Task: estimate the ML-hybrid DFT (HSE06) result for Cu3S2F2 (P21/c).
Answer: electronic dielectric constant 5.58

Q: What does ML-DFT (r2SCAN) give for MgZr(BO<sub>3</sub>)<sub>2</sub> (F222)?
A: The ε<sub>∞</sub> (r2SCAN) is 3.41.

Q: What does ML-hybrid DFT (HSE06) give for C<sub>2</sub>O (Fm-3m)?
A: The electronic dielectric constant is 3.82.

Q: What does ML-hybrid DFT (HSE06) give for Sc<sub>3</sub>Hg<sub>2</sub>Bi<sub>3</sub>Cl<sub>22</sub> (C2/m)?
A: The electronic dielectric constant is 3.55.

Q: What does ML-DFT (r2SCAN) give for Cu<sub>3</sub>Ta<sub>7</sub>O<sub>19</sub> (P6<sub>3</sub>/m)?
A: The electronic dielectric constant is 6.17.

Q: What does ML-HSE06, on the structure from r²SCAN give for GdMg2O5 (Pbam)?
A: The high-frequency dielectric constant (HSE06) is 3.52.

Task: estimate the ML-DFT (r2SCAN) result for MgNb<sub>2</sub>Hg<sub>2</sub>Se<sub>8</sub> (P2).
Answer: ε<sub>∞</sub> (r2SCAN) 9.5

Task: estimate the ML-r²SCAN and r²SCAN+rVV10 result for Sr3Si3PbS10 (Pmmm).
Answer: electronic dielectric constant 4.95

Task: estimate the ML-DFT (r2SCAN) result for Sr<sub>2</sub>Ta<sub>6</sub>O<sub>15</sub>(TeO<sub>3</sub>)<sub>2</sub> (C2/m).
Answer: electronic dielectric constant 4.53

Task: estimate the ML-hybrid DFT (HSE06) result for Mg<sub>3</sub>TaO<sub>5</sub> (C2/m).
Answer: electronic dielectric constant 3.74

Q: What does ML-hybrid DFT (HSE06) give for Li₆CuPr₄O₁₀ (P-1, no. 2)?
A: The electronic dielectric constant is 3.83.

Q: What does ML-DFT (r2SCAN) give for CsNaZnO2 (C2/c)?
A: The electronic dielectric constant is 3.37.

Q: What does ML-hybrid DFT (HSE06) give for OsP<sub>2</sub> (Pnnm)?
A: The electronic dielectric constant is 14.3.

Q: What does ML-r²SCAN and r²SCAN+rVV10 give for ZnInAlS<sub>4</sub> (I-4)?
A: The electronic dielectric constant is 5.09.

Task: estimate the ML-r²SCAN0 result for Mg<sub>4</sub>Ti<sub>6</sub>Sb<sub>5</sub>PO<sub>26</sub> (P4<sub>3</sub>32).
Answer: electronic dielectric constant 3.94

Q: What does ML-hybrid DFT (HSE06) give for CoIn<sub>7</sub>V<sub>8</sub>O<sub>28</sub> (P1)?
A: The electronic dielectric constant is 4.60.